Machine-learning estimates, not calculations

Compound	Functional	Remark	Work per unit area to separate the interface into two free surfaces [J/m^2]
TiW(111) [bcc (111)]/InGaP2(100) [zincblende (110)] junction	ML-estimated r²SCAN+rVV10	this method failed a lab check: work of separation	3.5
P4/mmm MnIr(101) on Fd-3m Ge(100)	ML-estimated r²SCAN+rVV10	this method failed a lab check: work of separation	2.7